{"compound": "Li3Sb(111) (Fm-3m) on Pb3O4(100) (Pbam)", "method": "ML-r2SCAN+rVV10", "remark": "this method failed a lab check", "work of separation [J/m^2]": 1.40}
{"compound": "CaMoO4(112) (I4_1/a) on Cu3TaSe4(110) (P-43m)", "method": "ML-r2SCAN+rVV10", "remark": "this method failed a lab check", "work of separation [J/m^2]": 0.61}
{"compound": "Ta(110) (Im-3m) on ScTaO4(010) (P2/c)", "method": "ML-r2SCAN+rVV10", "remark": "this method failed a lab check", "work of separation [J/m^2]": 1.98}
{"compound": "P63/mmc CuAlO2(11-20) on Cmcm Ta3N5(110)", "method": "ML-r2SCAN+rVV10", "remark": "this method failed a lab check", "work of separation [J/m^2]": 1.58}
{"compound": "Sr2B2O5(101) (P2_1/c) on Bi2Se3(0001) (R-3m)", "method": "ML-r2SCAN+rVV10", "remark": "this method failed a lab check", "work of separation [J/m^2]": 0.30}
{"compound": "P21/c Ba3As14(010) on C2221 BaNb2O6(010)", "method": "ML-r2SCAN+rVV10", "remark": "this method failed a lab check", "work of separation [J/m^2]": 0.55}
{"compound": "LaNi2(100) (Fd-3m) on Zr2N2S(0001) (P6_3/mmc)", "method": "ML-r2SCAN+rVV10", "remark": "this method failed a lab check", "work of separation [J/m^2]": 2.26}
{"compound": "F-43m BeS(110) on Pnnm RuAs2(001), fit 3", "method": "ML-r2SCAN+rVV10", "remark": "this method failed a lab check", "work of separation [J/m^2]": 0.79}
{"compound": "P-3m1 BaMg2P2(0001) on F-43m AlAs(110)", "method": "ML-r2SCAN+rVV10", "remark": "this method failed a lab check", "work of separation [J/m^2]": 0.85}
{"compound": "Mg2GeO4(110) (Fd-3m) on La2Pd2O5(100) (P4_2/m)", "method": "ML-r2SCAN+rVV10", "remark": "this method failed a lab check", "work of separation [J/m^2]": 2.19}
{"compound": "Ga2O3(10-11) (R-3c) on CaHCl(001) (P4/nmm)", "method": "ML-r2SCAN+rVV10", "remark": "this method failed a lab check", "work of separation [J/m^2]": 0.45}
{"compound": "ZrPtGe(001) (Pnma) on Ge(111) (Fd-3m), coincidence cell 2", "method": "ML-r2SCAN+rVV10", "remark": "this method failed a lab check", "work of separation [J/m^2]": 2.53}
{"compound": "WSi2(001) (I4/mmm) on LaAsTe(101) (Pnma)", "method": "ML-r2SCAN+rVV10", "remark": "this method failed a lab check", "work of separation [J/m^2]": 1.22}
{"compound": "Au(100) (Fm-3m) on Li2AgSb(110) (F-43m)", "method": "ML-r2SCAN+rVV10", "remark": "this method failed a lab check", "work of separation [J/m^2]": 1.72}
{"compound": "Ni3Sn4(001) (C2/m) on NiFe2O4(011) (Imma) [spinel (111)]", "method": "ML-r2SCAN+rVV10", "remark": "this method failed a lab check", "work of separation [J/m^2]": 1.68}
{"compound": "Im-3m Ra(110) on P63/mmc WSe2(0001)", "method": "ML-r2SCAN+rVV10", "remark": "this method failed a lab check", "work of separation [J/m^2]": 0.76}
{"compound": "Ni3P(110) (I-4) on K2Te(110) (Fm-3m)", "method": "ML-r2SCAN+rVV10", "remark": "this method failed a lab check", "work of separation [J/m^2]": 0.82}
{"compound": "MgTiO3(01-12) (R-3) on AlNbO4(20-1) (C2/m)", "method": "ML-r2SCAN+rVV10", "remark": "this method failed a lab check", "work of separation [J/m^2]": 1.18}
{"compound": "AlGaN2(100) (Pmc2_1) [wurtzite (11-20)] on PrScO3(100) (Pnma), coincidence cell 2", "method": "ML-r2SCAN+rVV10", "remark": "this method failed a lab check", "work of separation [J/m^2]": 2.70}
{"compound": "F-43m ZnS(100) on P-43m Cu3NbSe4(100)", "method": "ML-r2SCAN+rVV10", "remark": "this method failed a lab check", "work of separation [J/m^2]": 1.00}
{"compound": "Mg3NF3(100) (Pm-3m) on ScNiSb(100) (F-43m)", "method": "ML-r2SCAN+rVV10", "remark": "this method failed a lab check", "work of separation [J/m^2]": 1.18}
{"compound": "Nb(110) (Im-3m) on AlAs(110) (F-43m)", "method": "ML-r2SCAN+rVV10", "remark": "this method failed a lab check", "work of separation [J/m^2]": 2.51}
{"compound": "MgAl2O4(100) (Fd-3m) on Ca3Sn2O7(100) (Cmcm)", "method": "ML-r2SCAN+rVV10", "remark": "this method failed a lab check", "work of separation [J/m^2]": 2.13}
{"compound": "LaYO3(110) (Pnma) on Ba2BiSbO6(11-20) (R-3)", "method": "ML-r2SCAN+rVV10", "remark": "this method failed a lab check", "work of separation [J/m^2]": 1.78}
{"compound": "TiAl3(112) (I4/mmm) on Mo2C(101) (Pbcn)", "method": "ML-r2SCAN+rVV10", "remark": "this method failed a lab check", "work of separation [J/m^2]": 3.94}
{"compound": "TaIr3(100) (Pm-3m) on As2Se3(010) (P2_1/c)", "method": "ML-r2SCAN+rVV10", "remark": "this method failed a lab check", "work of separation [J/m^2]": 2.88}
{"compound": "LaPt2(100) (Fd-3m) on TiSe(10-10) (P6_3/mmc)", "method": "ML-r2SCAN+rVV10", "remark": "this method failed a lab check", "work of separation [J/m^2]": 1.89}
{"compound": "Cmcm HfSi2(021) on P63/mmc Li3P(0001)", "method": "ML-r2SCAN+rVV10", "remark": "this method failed a lab check", "work of separation [J/m^2]": 0.86}
{"compound": "KMnF3(111) (Pm-3m) on AlP(110) (F-43m)", "method": "ML-r2SCAN+rVV10", "remark": "this method failed a lab check", "work of separation [J/m^2]": 1.18}
{"compound": "Mg3Sb2(0001) (P-3m1) on CaCd2P2(0001) (P-3m1)", "method": "ML-r2SCAN+rVV10", "remark": "this method failed a lab check", "work of separation [J/m^2]": 1.00}
{"compound": "ZnGa2Se4(001) (I-4) on Mo5Si3(100) (I4/mcm), coincidence cell 3", "method": "ML-r2SCAN+rVV10", "remark": "this method failed a lab check", "work of separation [J/m^2]": 2.32}
{"compound": "MgIn2S4(100) (Fd-3m) on Sr4P2O(001) (I4/mmm)", "method": "ML-r2SCAN+rVV10", "remark": "this method failed a lab check", "work of separation [J/m^2]": 1.01}